Machine-learning estimates (not simulated directly).

ML-HSE06 predicts that Li3SrNiBi5 [P4/nmm] has a predicted band gap of 0.00 eV.
ML-PBEsol gives the (001) surface of Nb5In2 [I4/mmm] a work function of 4.06 eV.
ML-r2SCAN+rVV10 predicts that Rh(111) on MoO2(010) (tugarinovite structure) (remark: this method failed a lab check) has a work of separation of 1.78 J/m².
ML-HSE06 gives La3Y3Lu2S12 [P1, No. 1] a predicted band gap of 2.66 eV.
ML-HSE06 predicts that a N dopant on a Se site (NSe) in SiSe2 [P21/c, No. 14] (remark: further charges may be stable) has a transition level above valence band (0/-1) of 0.79 eV.
ML-r2SCAN with HSE06's shift gives amorphous Si64Al36 oxynitride with 50% N (remark: a learned potential made the glass; this method failed a lab check) a predicted Tauc gap of 5.13 eV.
ML-r2SCAN gives BiTi2O5 [Pmmn, No. 59] a predicted band gap of 0.00 eV.
ML-r2SCAN predicts that the (11-20) surface of V3Mg2UO6 [R-3c] has an ionization energy of 2.69 eV.
ML-r2SCAN gives WCoAs [P-62m, No. 189] a plasma frequency of 2.17 eV.
ML-r2SCAN predicts that S6Ni16Si7 [Fm-3m, No. 225] has a shear modulus of 68 GPa.
ML-r2SCAN+rVV10 with HSE06 band edges gives a Te dopant on a Sb site (TeSb) in RbSb2 [C2/m, No. 12] (in the growth that favours it most) (remark: further charges may be stable) a formation energy with Fermi level in mid gap of 1.03 eV.
ML-r2SCAN predicts that NaDy3Sc3O6F9 [P-4m2, No. 115] has an electron effective mass of 2.63 electron masses.